Crystal & Symmetry & Method & Remark & Result \\
\hline
BaSrGa3Ag6 & I-42m & ML-r2SCAN & - & estimated band gap 0.00 eV \\
cubic SrCl2 (111) covered by triclinic In4Sn3O12 (01-1) & - & ML-r2SCAN+rVV10 & this method failed a lab check & separation work 0.80 J/m2 \\